Surrogate-model predictions

HfMo<sub>2</sub>(100)/VTc(111) interface | estimated r²SCAN+rVV10 | separation work: 5.52 J m⁻²
P21/m Nb2Se3(10-1) on R-3m PtCoO2(0001) | estimated r²SCAN+rVV10 | separation work: 2.88 J m⁻²
Fd-3m HfMo2(111) on Pmc21 AlGaN2(010) [wurtzite (10-10)] | estimated r²SCAN+rVV10 (remark: this method failed a lab check: work of separation) | separation work: 3.35 J m⁻²
La<sub>2</sub>BiO<sub>2</sub>(103)/Be<sub>2</sub>C(111) interface | estimated r²SCAN+rVV10 (remark: this method failed a lab check: work of separation) | separation work: 0.92 J m⁻²
TiRe(111)/Ca<sub>2</sub>Ge(100) interface | estimated r²SCAN+rVV10 (remark: this method failed a lab check: work of separation) | separation work: 2.23 J m⁻²
LaRh(010)/V(110) interface | estimated r²SCAN+rVV10 | separation work: 2.86 J m⁻²
Tm(10-11)/HfIr<sub>3</sub>(100) interface | estimated r²SCAN+rVV10 | separation work: 5.04 J m⁻²
Ru<sub>4</sub>Si<sub>3</sub>(001)/Y<sub>2</sub>MoO<sub>6</sub>(010) interface | estimated r²SCAN+rVV10 (remark: this method failed a lab check: work of separation) | separation work: 1.73 J m⁻²
HfRu(111)/Ba<sub>3</sub>SnO(111) interface | estimated r²SCAN+rVV10 | separation work: 2.38 J m⁻²
BiFeO<sub>3</sub>(11-20)/GdGaO<sub>3</sub>(001) interface | estimated r²SCAN+rVV10 | separation work: 3.26 J m⁻²
K(110)/Ho(0001) interface | estimated r²SCAN+rVV10 | separation work: 0.72 J m⁻²
La(111) on Zr-ended ZrB2(0001) (aluminium diboride structure) | estimated r²SCAN+rVV10 (remark: this method has passed no lab check, and failed one on pairs that react) | ideal work of separation (W<sub>sep</sub>): 2.65 J m⁻²